Estimates, from a fitted model

ML-estimated Young's modulus [GPa]
Mg0.25Mn0.75 is 130
As5Ru is 180
VCo is 190
TiCoP is 310
Hf5Zr2CN6 is 410
LiYGe is 120
Co1.8Pd3.2Zn8 is 140
Al0.8Co6.32W0.176Fe0.704 is 210
Ta0.324W0.216Fe0.37Al0.09 (space group R-3m) is 290
Pd4B is 140
Ta0.33Fe0.22Al0.405Pd0.045 is 260
V0.2Ta0.8 (space group Im-3m) is 170
MgTiSb2Pd2 is 110
CoNi8 is 230
Na6As5Sn3 is 38
MnNb2C (space group P63/mmc) is 250
ScGe3 is 130
Mg2S3 (space group I41md) is 80
Cu2Al0.03Ge0.97Se3 is 59
Er0.667Yb0.667Lu0.667Ti1.6Si0.4O7 is 240
AlZn3N is 150
K0.94Cs0.06 (space group Im-3m) is 2.4
ZnCr3N is 300
Cr0.34Ir0.66O2 is 270
Sm2BaAl2O7 is 240
KInGeSe4 (space group P21/c) is 26
Ti3AlMoC is 260
Ta0.22Ti0.54Nb0.0192V0.2208C is 480
Fe2.48Ni0.52C is 200
B2NiPPd4 is 140
Hg3Br4O is 20
Ti2IrS is 200